Surrogate-model predictions

R-3m Bi(0001) on P-3m1 Mg3Sb2(10-11)
functional: ML-r²SCAN+rVV10
remark: this method failed a lab check: work of separation
ideal work of separation (W_sep): 0.46 J/m2

K(110) in contact with PtSi(111)
functional: ML-r²SCAN+rVV10
remark: this method has passed no lab check, and failed one on pairs that react
separation work: 1.35 J/m2